MoGa2O6 (P2_1, monoclinic), (10-2) face by ML-r2SCAN+U+rVV10 -> ionization energy 7.96 eV
SrZr2F11 (Ibam, orthorhombic) by ML-r2SCAN -> shear modulus 29.3 GPa
amorphous Y0.58B0.31Si0.11O1.55 by ML-r2SCAN (remark: a learned potential made the glass) -> static dielectric constant 12.7
bilayer Ta4Co2GeSe12 by ML-r2SCAN+rVV10 (remark: this method failed a lab check) -> work of separation 0.331 J/m²